ML estimates (not calculations).

Calculations on DyTaO4 (P2/c, no. 13) with ML-HSE06 yield an optical reflectivity at photon energies below E_g of 0.11.
Calculations on K2Tl2Re2TeI10 (P21/c, no. 14) with ML-HSE06 yield an optical reflectivity at photon energies below E_g of 0.15.